Approximate values from a learned model for known or invented materials (not first-principles results)

With ML-r2SCAN+rVV10 and r2SCAN, we obtain for Sn2SrN2 (space group R-3m) a total IR intensity of 5675 km/mol.